Calculated results with some random noise added

Q: What does approximate HSE06 hybrid DFT give for a complex of Mg on the Hf site and Si on the Hf site in hafnium(IV) oxide (HfO2) (#29) (remark: the host may rearrange around Mg_Hf–Si_Hf(0))?
A: The transition level ε(0/2-) measured from the VBM is 1.74 eV.

Q: What does approximate HSE06 hybrid DFT give for a complex of Ca on the Al site and F on the O site in α-aluminum(III) oxide?
A: The E_bind (positive if bound) for Fermi energy at mid-gap is 0.66 eV.